cubic AlSb(110)/γ′-Cu3Al(021) junction by ML-r2SCAN+rVV10 (remark: this method failed a lab check) => separation work 1.6 J m⁻²